Neural-network predictions.

We ran ML-r2SCAN+rVV10 on AgY5Te4Se4 (space group P-42m) and found that its B/G ratio is 2.41.
We ran ML-DFT-r2SCAN on Mg2TiGa (space group P63/mmc) and found that its B/G ratio is 1.49.
When Zr12Sn28Pd2Ru3 (space group I4/mmm) is calculated with ML-DFT-r2SCAN, the B/G ratio is 1.89.
When BaPd2B2N (space group I4/mmm) is calculated with ML-DFT-r2SCAN, the B/G ratio is 2.50.
We ran ML-r2SCAN+U on MgVO(AsO4) (space group C2/c) and found that its B/G ratio is 2.01.
We ran ML-DFT-r2SCAN on Ca2NiRhGa (space group Imm2) and found that its B/G ratio is 2.28.
When BaY6Si3Ga6O24F2 (space group P3m1) is calculated with ML-DFT-r2SCAN, the B/G ratio is 2.18.
When Rb2CoF5 (space group Pbam) is calculated with ML-r2SCAN+U+rVV10, the B/G ratio is 2.01.
We ran ML-DFT-r2SCAN on Mg2ZnGe8 (space group P4/mmm) and found that its B/G ratio is 3.92.
When SrRu2B2 (space group Fddd) is calculated with ML-DFT-r2SCAN, the B/G ratio is 2.53.
When Y2CrP2W (space group I4/mmm) is calculated with ML-DFT-r2SCAN, the B/G ratio is 1.60.
When Ti3Ga3Si7Pd3 (space group P-4m2) is calculated with ML-DFT-r2SCAN, the B/G ratio is 2.14.
When Ni7Sn3 (space group C2/m) is calculated with ML-DFT-r2SCAN, the B/G ratio is 2.72.
We ran ML-DFT-r2SCAN on Ti5In2Sn (space group I4/mmm) and found that its B/G ratio is 1.72.
We ran ML-DFT-r2SCAN on Zr8Sn2C3Ge3 (space group P-3m1) and found that its B/G ratio is 1.67.
We ran ML-DFT-r2SCAN on Ca2ScZn2BiPd2 (space group P4/mbm) and found that its B/G ratio is 2.56.
We ran ML-DFT-r2SCAN on GdIr2 (space group Fd-3m) and found that its B/G ratio is 2.34.
We ran ML-DFT-r2SCAN on NiPdAg (space group P4/nmm) and found that its B/G ratio is 3.11.
When HfZrTa10C10 (space group P4/nmm) is calculated with ML-DFT-r2SCAN, the B/G ratio is 1.55.
We ran ML-DFT-r2SCAN on Ti3NbRh4 (space group C2/m) and found that its B/G ratio is 2.80.
When Mn8FeCo4Ru3 (space group R32) is calculated with ML-DFT-r2SCAN, the B/G ratio is 1.90.
We ran ML-DFT-r2SCAN on Sc2PtN (space group P4/mmm) and found that its B/G ratio is 1.98.
When Zr3Mn3Al2 (space group P63/mcm) is calculated with ML-DFT-r2SCAN, the B/G ratio is 1.30.
We ran ML-DFT-r2SCAN on KTlIn2Te4 (space group I422) and found that its B/G ratio is 1.71.
We ran ML-DFT-r2SCAN on LuPd2Ir (space group Pnma) and found that its B/G ratio is 2.67.
We ran ML-DFT-r2SCAN on Pr5Pt2In (space group I4/mcm) and found that its B/G ratio is 3.50.
When HfPO4 (space group Cm) is calculated with ML-DFT-r2SCAN, the B/G ratio is 1.65.
When Y4MnMg3 (space group P4/mmm) is calculated with ML-DFT-r2SCAN, the B/G ratio is 1.76.
When ZrSnW2O10 (space group I-42m) is calculated with ML-r2SCAN+rVV10, the B/G ratio is 3.01.
We ran ML-DFT-r2SCAN on Tm3Pt4Ge4 (space group Immm) and found that its B/G ratio is 2.25.
We ran ML-r2SCAN+rVV10 on CaTbY2AgTe6 (space group P-1) and found that its B/G ratio is 1.90.
When EuV(CO3)2 (space group R-3) is calculated with ML-r2SCAN+U, the B/G ratio is 2.61.